Rough figures, taken from calculations and perturbed at random.

For the HgZnS (62.5% Hg)/ZnMgS (12.5% Zn) interface on a (110) GaAs substrate, the approximate HSE06 with spin–orbit coupling hole barrier from Hg$_{0.625}$Zn$_{0.375}$S into Zn$_{0.125}$Mg$_{0.875}$S is 1.26 eV.
Here the electron injection barrier shift for the Ga impurity occupying Si site 1 in atomic plane 1 of an amorphous Ti$_{0.62}$(Si,Ge)0.38 contact to Si$_{0.5}$Ge$_{0.5}$ (sample 3, neighbouring atoms: 3 Ti, 2 Ge and 1 Si) is given by approximate HSE06 (VASP, unrelaxed, k points: 2) as about 0.0 eV.
Method: approximate r2SCAN; property: highest saddle-point energy for solute jumps; structure: vacancy-assisted diffusion of substitutional nitrogen on phosphorus sites in zinc blende indium(III) phosphide (q=-1); value: about 1.71 eV.
Turning to substitutional calcium on the hafnium site complexed with substitutional tin on the hafnium site in monoclinic hafnium dioxide (P2$_1$/c) (remark: the host may rearrange around Ca_Hf–Sn_Hf(0); the host may rearrange around Ca_Hf(0)), the approximate PBE0 binding energy (Ca$_{\mathrm{Hf}}^{0}$ + Sn$_{\mathrm{Hf}}^{0}$ → (Ca$_{\mathrm{Hf}}$–Sn$_{\mathrm{Hf}}$)$^{0}$, > 0 is attractive) amounts to about 0.00 eV.
The approximate HSE06 functional places the binding energy (neutral pair from neutral constituents, > 0 is attractive) for substitutional scandium on the hafnium site complexed with a lithium interstitial in monoclinic hafnium dioxide at about 5.5 eV.
If you need the Schottky barrier Φ$_p$ for SrO(100) contacted by CoSi(110) (remark: this method failed a lab check: a barrier's change between two metals on one substrate), approximate r2SCAN+rVV10 with HSE06 band edges gives about 2.60 eV.
Result for PdS$_2$(001) contacted by NbRh$_3$(100) (remark: this method failed a lab check: a barrier's change between two metals on one substrate), approximate r2SCAN+rVV10 with HSE06 band edges level, Schottky barrier Φ$_n$: about 0.72 eV.
This section concerns B on Si's site next to interstitial Na in alpha-quartz SiO2 (P3221), whose binding energy (neutral pair from neutral constituents, > 0 is attractive) in approximate HSE06 is 6.57 eV.
The approximate r2SCAN+rVV10 value of the ideal work of separation for Al(001) bonded to MoSi$_2$(110) is about 2.69 J/m².
Based on approximate HSE06, the migration barrier for 3D percolation for N migration by the vacancy mechanism in Sc2O3 (Ia-3, bixbyite, on O's site, paired with a vacancy of O, charge -1) is estimated at 3.13 eV.
In the case of a vertical Bi$_2$Te$_3$/PbI$_2$ heterostructure of monolayers, the electron barrier from PbI$_2$ into Bi$_2$Te$_3$ from approximate r2SCAN+rVV10 with HSE06 band edges is about -0.54 eV.
For the hole barrier from WSe$_2$ into HfSeS of a vertical HfSeS/WSe$_2$ heterostructure of monolayers (remark: this method failed a lab check: barrier for holes), approximate r2SCAN+rVV10 with HSE06 band edges yields 0.65 eV.
In this work, the change in band offsets (germanium relative to silicon) for Pb replacing Ge or Si at the interface between Ge and the Si(110) substrate (at a coverage of 0.8 × 10¹⁴ atoms cm⁻²) at the approximate r2SCAN level is about 0.0 eV.
The approximate r2SCAN value of the binding energy (Cu$_{\mathrm{Zn}}^{0}$ + N$_{\mathrm{O}}^{+3}$ → (Cu$_{\mathrm{Zn}}$–N$_{\mathrm{O}}$)$^{+3}$, > 0 is attractive) for Cu on Zn's site next to N on O's site in wurtzite ZnO (P63mc) (remark: the host may rearrange around N_O(+3)) is about 1.43 eV.
For substitutional phosphorus on the carbon site complexed with a fluorine interstitial in 4H-carborundum (remark: P_C–F_i(+2) is lower with its parts further apart), we find the approximate r2SCAN trap level E$_t$ − E$_v$ (+2/0) to be about 0.1 eV.
Approximate r2SCAN | vacancy-assisted diffusion of substitutional gallium on titanium sites in rutile titania (q=-5) (remark: The guest and the vacancy have formal charges of one sign, so they may repel, and be kept together only by the definition) | migration barrier within the (0 0 1) plane | 1.9 eV
